Neural-network predictions for known or invented materials (not first-principles results).

rhombohedral SrSbO$_3$ (space group #146) was studied in ML-HSE06, where its estimated E$_g$ equals 3.42 eV.